# A fitted model's guesses for known or invented materials

[ML-r²SCAN] RbBC4N4 [I41/a]: estimated direct gap E_g^dir = 6.95 eV
[ML-HSE06] VSbO5 [P2/c]: estimated direct gap E_g^dir = 3.09 eV
[ML-HSE06] C16H15AuN2O2S [P-1]: estimated direct gap E_g^dir = 3.23 eV
[ML-HSE06] YMgO2F [R3m]: estimated direct gap E_g^dir = 6.14 eV